Estimated by a model fitted to DFT

With ML-r²SCAN+rVV10, we obtain for YCo5 (0001)/Ta2C (0001) an interfacial work of separation of 5.16 J m-2. Calculations on Mo2B (001)/TaP (103) with ML-r²SCAN+rVV10 yield an interfacial work of separation of 4.22 J m-2. Calculations on LaZn (110)/NbB2 (10-11) with ML-r²SCAN+rVV10 yield an interfacial work of separation of 2.59 J m-2. Calculations on BaNb4O6 (001)/BiCuS2 (001) with ML-r²SCAN+rVV10 (remark: this method failed a lab check: work of separation) yield an interfacial work of separation of 0.95 J m-2. With ML-r²SCAN+rVV10, we obtain for PbSe (100)/Sc2Si2O7 (110) an interfacial work of separation of 0.37 J m-2. Calculations on Fm-3m ThSe(100) on R-3m Cs2O(0001) with ML-r²SCAN+rVV10 (remark: this method failed a lab check: work of separation) yield an interfacial work of separation of 0.23 J m-2. Calculations on TiAl (110)/ZrPtGe (001) with ML-r²SCAN+rVV10 yield an interfacial work of separation of 3.67 J m-2. Calculations on Os (0001)/FePt (100) with ML-r²SCAN+rVV10 yield an interfacial work of separation of 4.79 J m-2. With ML-r²SCAN+rVV10, we obtain for Pm-3m YAg(100) on P63/mmc LiO(11-20) (remark: this method failed a lab check: work of separation) an interfacial work of separation of 6.77 J m-2. Calculations on NbAs (001)/Ti2O3 (0001) with ML-r²SCAN+rVV10 yield an interfacial work of separation of 2.37 J m-2. Calculations on InN (11-20)/BaZnO2 (01-12) with ML-r²SCAN+rVV10 yield an interfacial work of separation of 1.66 J m-2. Calculations on Bi2Ti4O11 (201)/MgAl2Se4 (0001) with ML-r²SCAN+rVV10 yield an interfacial work of separation of 0.26 J m-2. Calculations on Sm2O2Se (01-11)/KLuS2 (10-11) with ML-r²SCAN+rVV10 yield an interfacial work of separation of 0.58 J m-2. Calculations on PtSe2 (0001)/TiAl (101) with ML-r²SCAN+rVV10 yield an interfacial work of separation of 1.53 J m-2. With ML-r²SCAN+rVV10, we obtain for ZnGeN2 (010)/KLaO2 (10-14) an interfacial work of separation of 1.63 J m-2. Calculations on KMgF3 (110)/Li2Te (111) with ML-r²SCAN+rVV10 yield an interfacial work of separation of 0.56 J m-2. With ML-r²SCAN+rVV10, we obtain for P63/mmc MnSb(10-10) on Ia-3 Mg3P2(110) (remark: this method failed a lab check: work of separation) an interfacial work of separation of 1.28 J m-2. Calculations on RuAl (110)/RbLuO2 (10-14) with ML-r²SCAN+rVV10 (remark: this method failed a lab check: work of separation) yield an interfacial work of separation of 0.87 J m-2. Calculations on Im-3m W(110) on R-3m KPrO2(10-14) with ML-r²SCAN+rVV10 (remark: this method failed a lab check: work of separation) yield an interfacial work of separation of 0.93 J m-2. Calculations on ThNi2 (10-11)/Ag (100) with ML-r²SCAN+rVV10 yield an interfacial work of separation of 2.19 J m-2. Calculations on TmIn3 (111)/TaP (001) with ML-r²SCAN+rVV10 yield an interfacial work of separation of 3.38 J m-2. With ML-r²SCAN+rVV10, we obtain for Pm-3n Nb3Sn(100) on P63/mcm Ti5Si3(10-10) an interfacial work of separation of 3.87 J m-2. With ML-r²SCAN+rVV10, we obtain for Ru5Si3 (010)/Pt3Si (11-1) an interfacial work of separation of 3.94 J m-2. Calculations on P6/mmm AlB2(10-11) on I-42d CuBS2(101) with ML-r²SCAN+rVV10 (remark: this method failed a lab check: work of separation) yield an interfacial work of separation of 1.5 J m-2. Calculations on Cs (110)/Al (111) with ML-r²SCAN+rVV10 yield an interfacial work of separation of 0.66 J m-2. Calculations on WSe2 (0001)/WS2 (0001) with ML-r²SCAN+rVV10 yield an interfacial work of separation of 0.39 J m-2. With ML-r²SCAN+rVV10, we obtain for Ru (0001)/NiSb (10-10) an interfacial work of separation of 2.45 J m-2. Calculations on ZnGa2Se4 (100)/ZnWO4 (010) with ML-r²SCAN+rVV10 yield an interfacial work of separation of 0.22 J m-2. With ML-r²SCAN+rVV10, we obtain for Rh(001) on VB(101) (CrB structure) (remark: this method has passed no lab check, and failed one on pairs that react) an interfacial work of separation of 5.16 J m-2. Calculations on TaN (10-11) (P-6m2)/TmTl (100) with ML-r²SCAN+rVV10 yield an interfacial work of separation of 3.33 J m-2. Calculations on MgMoN2 (10-12)/Pb2ZrTiO6 (110) [perovskite (100)] with ML-r²SCAN+rVV10 yield an interfacial work of separation of 1.89 J m-2. Calculations on Ru (10-10)/ScPd3 (110) with ML-r²SCAN+rVV10 yield an interfacial work of separation of 3.89 J m-2.